orthorhombic Pt2SnGa2O9 (Cmm2) by ML-r2SCAN → isotope-pure κph at T = 300 K, averaged over directions (BTE, r2SCAN) 20.4 W m⁻¹ K⁻¹
Si(100) covered by NbRh3, with Ga segregation by ML-r2SCAN with HSE06 band edges (remark: this method failed a lab check) → Ec − EF at the interface 0.65 eV
triclinic LaSi4Te5Se4S (P1) by ML-r2SCAN → rigidity modulus 7.7 GPa
cubic FeSbF6 (Fm-3m) by ML-r2SCAN → rigidity modulus 28.1 GPa
RbKFe2Se4 (C2), P on Se's site, in the growth that favours it most by ML-r2SCAN with HSE06 band edges (remark: further charges may be stable) → formation energy with the Fermi level at midgap 1.26 eV
orthorhombic NiZrSi (Pnma) by ML-r2SCAN (remark: without LO-TO splitting) → highest Γ-point phonon frequency 387 cm⁻¹
hexagonal Co(10-11) contact to tetragonal K2MgH4(001) by ML-r2SCAN+rVV10 with HSE06 band edges (remark: this method failed a lab check) → Ec − EF at the interface 1.29 eV
rhombohedral AgBa2Si (R3m) by ML-r2SCAN+rVV10 → rigidity modulus 6.8 GPa
rhombohedral ZrHf2Si3 (R-3m) by ML-r2SCAN → intraband plasma frequency 3.17 eV
trigonal Sm2O2S(0001)/tetragonal ScVO4(101) by ML-r2SCAN+rVV10 with HSE06 band edges (remark: 4f levels left out) → valence-band edge of Sm2O2S above that of ScVO4 1.82 eV
hafnium lanthanum strontium oxide glass (Hf0.63La0.3Sr0.07O1.78) by ML-r2SCAN+rVV10 (remark: a learned potential made the glass) → density 8.00 g/cm^3
monoclinic Ga2In2Au7 (C2/m) by ML-r2SCAN → intraband plasma frequency 5.78 eV